# Output of a DFT surrogate for possibly hypothetical materials

amorphous Nb0.64Ti0.19Pb0.17Ox by ML-r2SCAN+rVV10 (remark: a learned potential made the glass) -> Young's modulus 64 GPa
amorphous Hf45Si38Ta17 oxide by ML-r2SCAN+rVV10 (remark: a learned potential made the glass) -> Young's modulus 93 GPa
amorphous Hf47Zr45Al8 oxynitride with 35% N by ML-r2SCAN+rVV10 (remark: a learned potential made the glass) -> Young's modulus 156 GPa
amorphous Hf65Co35 oxide by ML-r2SCAN+rVV10 (remark: a learned potential made the glass) -> Young's modulus 136 GPa
amorphous indium zinc gallium oxide (In0.57Zn0.37Ga0.06O1.315) by ML-r2SCAN+rVV10 (remark: a learned potential made the glass) -> Young's modulus 104 GPa
amorphous Si0.56Ti0.35Pb0.09Ox by ML-r2SCAN+rVV10 (remark: a learned potential made the glass) -> Young's modulus 63 GPa
amorphous Lu61H18C16Ni5 at 1.908 g/cm³ by ML-r2SCAN+rVV10 (remark: a learned potential made the glass) -> Young's modulus 68 GPa
amorphous Hf0.51Si0.32Zr0.12La0.05Ox by ML-r2SCAN+rVV10 (remark: a learned potential made the glass) -> Young's modulus 109 GPa
amorphous Te54Zn30Mg16 oxide by ML-r2SCAN+rVV10 (remark: a learned potential made the glass) -> Young's modulus 55 GPa
amorphous Sc-Y-O-N (cation ratio Sc:Y = 83:17, N/(N+O) = 0.2) by ML-r2SCAN+rVV10 (remark: a learned potential made the glass) -> Young's modulus 136 GPa
amorphous Bi0.73Zr0.18Y0.09Ox by ML-r2SCAN+rVV10 (remark: a learned potential made the glass) -> Young's modulus 54 GPa
amorphous Cu69Hf12O10N9 at 2.199 g/cm³ by ML-r2SCAN+rVV10 (remark: a learned potential made the glass) -> Young's modulus 108 GPa
amorphous lanthanum boron oxide (B/(La+B) = 0.37) by ML-r2SCAN+rVV10 (remark: a learned potential made the glass) -> Young's modulus 74 GPa
amorphous Al-Si-Zr-O-N (cation ratio Al:Si:Zr = 60:37:3, N/(N+O) = 0.33) by ML-r2SCAN+rVV10 (remark: a learned potential made the glass) -> Young's modulus 164 GPa
amorphous Sr69Hf17Zr10La4 oxynitride with 30% N by ML-r2SCAN+rVV10 (remark: a learned potential made the glass) -> Young's modulus 65 GPa
amorphous Sn–Te (45 at.% Sn and 55 at.% Te) by ML-r2SCAN+rVV10 (remark: a learned potential made the glass) -> Young's modulus 24.6 GPa